{"compound": "trigonal MgI2(01-11)/orthorhombic Bi2TeO6(010) junction", "method": "ML-r2SCAN+rVV10", "remark": "this method failed a lab check", "work per unit area to separate the interface into two free surfaces [J m⁻²]": 0.82}
{"compound": "Cmcm Zr3AlN(001) on Fddd BaAu2P4(011)", "method": "ML-r2SCAN+rVV10", "remark": "this method failed a lab check", "work per unit area to separate the interface into two free surfaces [J m⁻²]": 2.71}